Machine-learning estimates, not calculations

| Compound | Method | Remark | Work of separation [J/m²] |
|---|---|---|---|
| cubic Ir(111)/orthorhombic Fe₃Al₂Si₄(021) | surrogate r²SCAN+rVV10 | - | 4.99 |
| P63/mcm Zr5Al3C(0001) on P63/mmc WS2(0001) | surrogate r²SCAN+rVV10 | this method failed a lab check: work of separation | 1.19 |
| α-Ti₃SiC₂(0001)/orthorhombic Cu₃Ge(001) | surrogate r²SCAN+rVV10 | - | 4.01 |
| cubic Sc₃InN(110)/B1 NdSb(100) | surrogate r²SCAN+rVV10 | - | 1.34 |
| γ-Ni(100)/cubic AlAs(110) | surrogate r²SCAN+rVV10 | this method failed a lab check: work of separation | 2.71 |
| monoclinic LaTaO₄(100)/cubic Rb₂Se(110) | surrogate r²SCAN+rVV10 | - | 0.93 |
| TiO₂(100) (P4₂/mnm)/orthorhombic RuGa₂(010) | surrogate r²SCAN+rVV10 | - | 0.82 |
| TiSi₂(111) (Fddd)/orthorhombic InBr(010) | surrogate r²SCAN+rVV10 | this method failed a lab check: work of separation | 0.54 |
| orthorhombic Zr₃AlN(021)/hexagonal Ho(101̄0) | surrogate r²SCAN+rVV10 | - | 3.14 |
| cubic ScAl₃(100)/tetragonal NbRu(101) | surrogate r²SCAN+rVV10 | - | 3.84 |
| face-centered cubic Al(100)/tetragonal YB₄(110) | surrogate r²SCAN+rVV10 | - | 2.72 |
| Au(001) on GaN(10−10) (wurtzite structure) | surrogate r²SCAN+rVV10 | this method failed its lab check | 1.61 |